Machine-learning estimates, not calculations

Cd on Hf's site next to N on O's site in HfZrO4 [Pc] (an ordered alloy) was studied in estimated hybrid DFT (HSE06), where its complex binding energy (Cd_Hf^{0} + N_O^{+5} -> (Cd_Hf-N_O)^{+5}, positive means attraction) equals 2.67 eV.
The La–Ga complex (La_Al–Ga_Al) in alpha-aluminum oxide [R-3c] was studied in surrogate hybrid DFT (HSE06) (remark: shallow levels aren't counted), where its E_c − ε(0/−2) equals 0.79 eV.
Br_i migration in Ga2O3 (gallium(III) oxide) [C2/m] (β-phase, 3+ charge state) was studied in ML-hybrid DFT (HSE06), where its migration barrier equals 0.77 eV.
Y_i migration in SiO2 (silica) [P3_221] (α-quartz, 3+ charge state) was studied in ML-predicted hybrid DFT (HSE06), where its migration barrier equals 0.51 eV.
Within estimated hybrid DFT (HSE06), the vacancy–Y complex (V_Hf–Y_Hf) in HfO2 (hafnia) [Pca2_1] (remark: shallow levels aren't counted) is found to have an ε(−1/−2) − E_v of 1.89 eV.
Within surrogate hybrid DFT (HSE06), the C–In complex (C_i–In_Ga) in ZB gallium arsenide is found to have a complex binding energy (neutral defects, positive means attraction) of 0.17 eV.
The K–I complex (K_i–I_O) in cuprite copper(I) oxide was studied in ML-estimated hybrid DFT (HSE06), where its complex binding energy (neutral defects, positive means attraction) equals 1.33 eV.
The Ni–Li complex (Ni_i–Li_Sn) in tetragonal rutile tin dioxide was studied in ML-hybrid DFT (HSE06) (remark: shallow levels aren't counted), where its ε(+1/−1) − E_v equals 1.29 eV.
Within surrogate hybrid DFT (HSE06), the Ta–Mo complex (Ta_Zn–Mo_Zn) in sphalerite zinc selenide (remark: shallow levels aren't counted) is found to have an ε(+2/+1) − E_v of 0.89 eV.
Within estimated DFT (r2SCAN), vacancy-mediated La diffusion on the Mg sublattice in MgO (magnesium oxide) [Fm-3m] (rock-salt, 1- charge state) is found to have a migration barrier of 3.1 eV.
Within ML-estimated hybrid DFT (HSE06), the Cl–Sr complex (Cl_i–Sr_Ga) in wurtzite gallium nitride [P6_3mc] (remark: shallow levels aren't counted) is found to have an ε(+1/0) − E_v of 0.38 eV.
Within ML-DFT (r2SCAN), vacancy-mediated I diffusion on the Si sublattice in Si (silicon) [Fd-3m] (diamond-cubic, 1+ charge state) is found to have a migration barrier of 1.83 eV.
Within ML-hybrid DFT (HSE06), a vanadium interstitial defect neighboring an Y-for-Zn substitution in InGaZnO4 (IGZO) [P2/m] (compositionally ordered alloy) is found to have a complex binding energy (Y_Zn^{+1} + vanadium_i^{+3} -> (Y_Zn-vanadium_i)^{+4}, positive means attraction) of -1.02 eV.
Mn_i migration in Y2O3 (yttria) [Ia-3] (bixbyite, 1+ charge state) was studied in ML-predicted DFT (r2SCAN), where its migration barrier equals 0.76 eV.
Within ML-estimated hybrid DFT (HSE06), O on C's site next to interstitial Cu in C [Fd-3m] is found to have a complex binding energy (Fermi energy at mid-gap, positive means attraction) of 2.59 eV.
Within ML-predicted hybrid DFT (HSE06), the W–S complex (W_Zr–S_O) in monoclinic zirconium dioxide [P2_1/c] (remark: shallow levels aren't counted) is found to have an ε(+6/+4) − E_v of 1.06 eV.